{"formula": "RhMnSe4", "sg": "#10", "case": "(001) face", "xc": "ML-r²SCAN", "surface energy γ [J/m²]": 0.16}
{"formula": "B2Se", "sg": "#141", "case": "(114) face", "xc": "ML-r²SCAN", "surface energy γ [J/m²]": 1.21}
{"formula": "Dy5Ge3C", "sg": "P63/mcm", "case": "(10-12) surface", "xc": "ML-r²SCAN", "surface energy γ [J/m²]": 1.12}
{"formula": "ordered Sn0.75Si0.25O2", "sg": "#113", "case": "(100) face", "xc": "ML-r²SCAN", "surface energy γ [J/m²]": 1.25}
{"formula": "AlAc3O6", "sg": "#14", "case": "(111) face", "xc": "ML-r²SCAN", "surface energy γ [J/m²]": 0.85}
{"formula": "TaHfN", "sg": "#129", "case": "(110) face", "xc": "ML-GGA-PBEsol", "surface energy γ [J/m²]": 2.16}
{"formula": "Cu2CdS2", "sg": "#164", "case": "(10-12) face", "xc": "ML-r²SCAN", "surface energy γ [J/m²]": 0.35}
{"formula": "Ca2Ge", "sg": "Fm-3m", "case": "(100) surface", "xc": "ML-r²SCAN", "surface energy γ [J/m²]": 0.67}
{"formula": "NdSc3O6", "sg": "#176", "case": "(10-10) face", "xc": "ML-r2SCAN+rVV10", "surface energy γ [J/m²]": 1.34}
{"formula": "Zn2Pt", "sg": "#225", "case": "(331) face", "xc": "ML-r²SCAN", "surface energy γ [J/m²]": 1.19}
{"formula": "AcAsS", "sg": "#12", "case": "(10-1) face", "xc": "ML-r²SCAN", "surface energy γ [J/m²]": 0.56}
{"formula": "Bi2Sr5O2", "sg": "#46", "case": "(110) face", "xc": "ML-r2SCAN+rVV10", "surface energy γ [J/m²]": 0.71}
{"formula": "Cu2Zr6SiN6", "sg": "#166", "case": "(11-20) face", "xc": "ML-r²SCAN", "surface energy γ [J/m²]": 1.68}
{"formula": "Cu2Zr7O16", "sg": "Fddd", "case": "(001) surface", "xc": "ML-r²SCAN", "surface energy γ [J/m²]": 1.16}
{"formula": "SnZrS3", "sg": "#62", "case": "(100) face", "xc": "ML-r2SCAN+rVV10", "surface energy γ [J/m²]": 0.26}
{"formula": "YbTe", "sg": "#194", "case": "(20-21) face", "xc": "ML-r²SCAN", "surface energy γ [J/m²]": 0.66}